Crystal & Space group & System & Functional & Remark & Result \\
\hline
NiPtAs$_{4}$ & P2$_{1}$/c, #14 & - & ML-r2SCAN & - & E$_{f}$ -0.42 eV atom⁻¹ \\
NH4MgPO4 & Pna21 & (110) surface, from the bulk band edges & ML-r2SCAN & - & ionisation energy 6.31 eV \\
melt-quenched amorphous indium-antimony-tellurium-selenium (11 at.% In, 20 at.% Sb, 63 at.% Te and 6 at.% Se) & - & - & ML-r2SCAN+rVV10 & a learned potential made the glass & per-atom formation energy -0.08 eV atom⁻¹ \\
junction between Hg$_{0.6875}$Zn$_{0.1875}$Cd$_{0.125}$Te and InPSb (Sb content 43.75%) (substrate: CdTe(110)) & - & - & ML-HSE06 + SOC & this method failed a lab check & CBO (InP$_{0.5625}$Sb$_{0.4375}$ relative to Hg$_{0.6875}$Zn$_{0.1875}$Cd$_{0.125}$Te) -0.17 eV \\
Li$_{2}$GdSiN$_{3}$ & R3m, #160 & - & ML-r2SCAN and r2SCAN+rVV10 & - & static dielectric constant κ 18.1 \\
Sc10Ni4Bi5Sb5Pd6 & Cc & (110) surface & ML-r2SCAN & - & WF 3.97 eV \\
LiGa$_{2}$AsO$_{2}$ & I$\bar{4}$m2, #119 & - & ML-HSE06 & - & estimated band gap E$_{g}$ 1.38 eV \\
Mg5Zn3O8 & P4/mmm & at 300 K & ML-r2SCAN & - & κ$_{L}$ (isotopically pure) 15.1 W/m-K \\